Approximate values from a learned model

We ran an ML model of a learned potential on amorphous As$_{0.44}$Sb$_{0.03}$Se$_{0.53}$ and found that its dens. is 4.33 g cm⁻³.
When AgKNbRbS$_4$ in C2 is calculated with ML-r2SCAN+rVV10, the average electron effective mass is 2.17 m₀.
We ran ML-r2SCAN on CrNb$_8$P$_{23}$ in P4/mmm and found that its bulk modulus K is 149 GPa.
We ran ML-r2SCAN on F$_4$MoS(1 0 0) in I4 and found that its surface energy is 0.08 J/m².
We ran ML-r2SCAN+rVV10 with HSE06 band edges on a Te monovacancy in Cd$_3$HgTe$_4$ in P$\bar{4}$3m (in the growth that favours it most) (remark: further charges may be stable) and found that its formation energy (E$_F$ = E$_g$/2) is 1.79 eV.
We ran ML-r2SCAN+rVV10 on Ca (001) in contact with PbF$_2$ (111) (remark: this method failed a lab check) and found that its interface separation energy is 2.04 J/m².
When Bi$_5$Ga$_4$O$_{15}$Sc in P2$_1$/c is calculated with ML-r2SCAN, the shear elastic modulus is 53 GPa.
When CdLa$_2$Te$_4$(1 0 0) in Fd$\bar{3}$m is calculated with ML-r2SCAN, the surface energy is 0.37 J/m².